# ML estimates for materials that may not exist

Within ML-r²SCAN+rVV10, AgSmTe$_2$ (P3m1, #156) (300 K) is found to have an isotopically pure lattice thermal conductivity of 0.92 W/(m K).

Within ML-r²SCAN, GaGeLiS$_4$ (I$\bar{4}$, #82) is found to have a mean lattice thermal conductivity with one isotope of each element at 300 K by the Boltzmann equation in r2SCAN of 8.3 W/(m K).

As$_2$CsGa$_2$Li$_2$Sb (P1, #1) (300 K) was studied in ML-r²SCAN+rVV10, where its isotopically pure lattice thermal conductivity equals 2.46 W/(m K).

Within ML-r²SCAN, GaN$_3$Sr$_3$ (Cmcm, #63) (300 K) is found to have an isotopically pure lattice thermal conductivity of 4.0 W/(m K).

Ga2Ge2Te (I41/amd) (at 300 K) was studied in ML-r²SCAN, where its isotopically pure lattice thermal conductivity equals 12.8 W/(m K).

B$_5$CaNaO$_9$ (P2$_1$/c, #14) (300 K) was studied in ML-r²SCAN, where its isotopically pure lattice thermal conductivity equals 1.97 W/(m K).

Within ML-r²SCAN, BiO$_6$PSi (P$\bar{3}$1c, #163) (temperature: 300) is found to have a mean lattice thermal conductivity with one isotope of each element at 300 K by the Boltzmann equation in r2SCAN of 8.7 W/(m K).

Within ML-r²SCAN+rVV10, HgSe$_3$Zr (P2$_1$/m, #11) (300 K) is found to have an isotopically pure lattice thermal conductivity of 1.02 W/(m K).